Approximate values from a learned model for real and hypothetical materials (not first-principles results)

ML-r2SCAN+U run on cesium magnesium fluoride Cs4Mg3F10 (Cmce) finished: ΔH_f = -3.46 eV per atom
ML-r²SCAN run on Be2 Cu3 Li1 S8 Te2 (I-4) finished: m_e* = 0.97 mₑ
ML-r²SCAN run on interface between LaIr2 and H-terminated diamond(111) finished: interfacial energy σ = 0.39 J/m²
ML-HSE06 run on Al1 Cr2 N4 Sb1 (R-3m) finished: estimated band gap E_g = 0.00 eV